Estimated by a model fitted to DFT

Crystal & Symmetry & System & Functional & Result \\
\hline
low quartz (SiO2) & - & hafnium substituting for silicon complexed with arsenic substituting for silicon & ML-estimated HSE06 hybrid DFT & association energy for (As_{Si}-Hf_{Si})^1- formed from As_{Si}^1- + Hf_{Si}^0 (> 0 is attractive) 0.81 eV \\
monoclinic Ga2O3 & - & carbon interstitial defect complexed with aluminum substituting for gallium & ML-HSE06 hybrid DFT & association energy for (Al_{Ga}-C_{i})^2+ formed from Al_{Ga}^0 + C_{i}^2+ (> 0 is attractive) 0.07 eV \\
tetragonal GeO2 & - & chromium interstitial defect complexed with a missing oxygen atom & ML-predicted HSE06 hybrid DFT & association energy for neutral pair from neutral constituents (> 0 is attractive) 1.67 eV \\
c-In2O3 & - & germanium substituting for indium complexed with cadmium substituting for indium & ML-predicted HSE06 hybrid DFT & association energy for (Cd_{In}-Ge_{In})^1+ formed from Cd_{In}^0 + Ge_{In}^1+ (> 0 is attractive) 0.29 eV \\
HfO2 & Pca21 & Fe on Hf's site next to W on Hf's site & ML-HSE06 hybrid DFT & association energy for (Fe_{Hf}-W_{Hf})^1- formed from Fe_{Hf}^2- + W_{Hf}^1+ (> 0 is attractive) 0.53 eV \\
wurtzite GaN & P63mc & Cd on Ga's site next to Y on Ga's site & ML-estimated HSE06 hybrid DFT & association energy for EF at midgap (> 0 is attractive) 0.01 eV \\
h-BN & - & missing nitrogen atom complexed with manganese substituting for boron & ML-estimated HSE06 hybrid DFT & association energy for neutral pair from neutral constituents (> 0 is attractive) 4.65 eV \\
4H-SiC & - & scandium substituting for silicon complexed with beryllium substituting for carbon & ML-estimated HSE06 hybrid DFT & association energy for neutral pair from neutral constituents (> 0 is attractive) 1.71 eV \\
CuAu-I ordered GaInAs2 & P-4m2, tetragonal & sulfur substituting for arsenic complexed with sodium substituting for indium, ordered alloy phase & surrogate HSE06 hybrid DFT & association energy for (Na_{In}-S_{As})^1- formed from Na_{In}^2- + S_{As}^1+ (> 0 is attractive) 1.08 eV \\
α-Al2O3 & - & potassium interstitial defect complexed with a missing oxygen atom & ML-predicted HSE06 hybrid DFT & association energy for (V_{O}-K_{i})^3- formed from V_{O}^2- + K_{i}^1- (> 0 is attractive) 2.25 eV \\
Ge & - & phosphorus at a substitutional site complexed with nitrogen at a substitutional site & ML-HSE06 hybrid DFT & association energy for (N_{Ge}-P_{Ge})^0 formed from N_{Ge}^1- + P_{Ge}^1+ (> 0 is attractive) 1.1 eV \\
AlN & - & missing aluminum atom complexed with cadmium substituting for aluminum & ML-estimated HSE06 hybrid DFT & association energy for (Cd_{Al}-V_{Al})^4- formed from Cd_{Al}^1- + V_{Al}^3- (> 0 is attractive) -1.28 eV \\
zinc-blende SiGe & F-43m & Se on Ge's site next to vanadium (V, which isn't a vacancy) on Si's site, an ordered alloy & ML-estimated HSE06 hybrid DFT & association energy for (Se_{Ge}-vanadium_{Si})^1- formed from Se_{Ge}^0 + vanadium_{Si}^1- (> 0 is attractive) 0.91 eV \\
monoclinic ZrO2 & P21/c & Fe on Zr's site next to Sc on Zr's site & estimated HSE06 hybrid DFT & association energy for neutral pair from neutral constituents (> 0 is attractive) 0.65 eV \\
cubic Y2O3 & Ia-3, cubic & titanium substituting for yttrium complexed with beryllium substituting for yttrium & ML-HSE06 hybrid DFT & association energy for EF at the CBM (> 0 is attractive) 0.06 eV \\
C-type Sc2O3 & - & iodine substituting for oxygen complexed with calcium substituting for scandium & surrogate HSE06 hybrid DFT & association energy for neutral pair from neutral constituents (> 0 is attractive) 5.15 eV \\